Task: estimate the ML-r2SCAN result for S1 Te2 Y2 (space group Fddd).
Answer: isotopically pure average lattice thermal conductivity at room temperature (r2SCAN, BTE) 2.6 W/mK

Task: estimate the ML-r2SCAN+rVV10 result for Mg2VN3 (space group Cmc21).
Answer: isotopically pure average lattice thermal conductivity at room temperature (r2SCAN, BTE) 37 W/mK

Task: estimate the ML-r2SCAN+rVV10 result for Ag8 Ca1 Cl10 Hf1 S2 (space group Iba2) (calculated at 300 K).
Answer: lattice contribution to thermal conductivity in the isotopically pure limit 0.29 W/mK

Q: What does ML-r2SCAN give for ordered PdSe0.2S0.8 (space group P42/m) (temperature: 300)?
A: The isotopically pure average lattice thermal conductivity at room temperature (r2SCAN, BTE) is 20 W/mK.

Task: estimate the ML-r2SCAN result for Am5 O12 Tm3 (space group R-3) (temperature: 300).
Answer: isotopically pure average lattice thermal conductivity at room temperature (r2SCAN, BTE) 5 W/mK

Q: What does ML-r2SCAN give for γ-B?
A: The isotopically pure average lattice thermal conductivity at room temperature (r2SCAN, BTE) is 46 W/mK.

Q: What does ML-r2SCAN+rVV10 give for Ho4 Se9 Te6 Y6 (space group P-43m) (calculated at 300 K)?
A: The lattice contribution to thermal conductivity in the isotopically pure limit is 1.1 W/mK.

Q: What does ML-r2SCAN+rVV10 give for Li8Al7InSe16 (space group Pna21)?
A: The isotopically pure average lattice thermal conductivity at room temperature (r2SCAN, BTE) is 4 W/mK.

Task: estimate the ML-r2SCAN result for Cs3ScV2O8 (space group P-3m1).
Answer: isotopically pure average lattice thermal conductivity at room temperature (r2SCAN, BTE) 1.2 W/mK

Q: What does ML-r2SCAN give for C7H5CuN6S (space group P21/c) (calculated at 300 K)?
A: The lattice contribution to thermal conductivity in the isotopically pure limit is 1.2 W/mK.

Q: What does ML-r2SCAN+rVV10 give for As2 Cd1 Ge1 (space group I-42d) (calculated at 300 K)?
A: The lattice contribution to thermal conductivity in the isotopically pure limit is 7 W/mK.

Task: estimate the ML-r2SCAN result for Ba1 F6 Zr1 (space group P21/c) (calculated at 300 K).
Answer: lattice contribution to thermal conductivity in the isotopically pure limit 1.0 W/mK